Machine-learning estimates, not calculations

When interstitial Co next to interstitial Cu in hexagonal La2O3 in P-3m1 is calculated with estimated DFT-HSE06 (remark: shallow levels aren't counted), the (5+/4+) thermodynamic transition level above the valence band edge is 1.1 eV.
We ran surrogate DFT-HSE06 on Be on Al's site next to Ta on Al's site in wurtzite AlN in P63mc (remark: shallow levels aren't counted) and found that its (1+/0) thermodynamic transition level above the valence band edge is 4.08 eV.
We ran estimated DFT-HSE06 on a defect pair of H at an interstitial site and C substituting for Cu in cuprite red copper oxide (remark: shallow levels aren't counted) and found that its (1+/0) thermodynamic transition level above the valence band edge is 0.54 eV.
We ran surrogate DFT-HSE06 on a defect pair of a Hf monovacancy and Al substituting for Hf in o-hafnium(IV) oxide in Pca21 (remark: shallow levels aren't counted) and found that its (1-/2-) thermodynamic transition level above the valence band edge is 1.95 eV.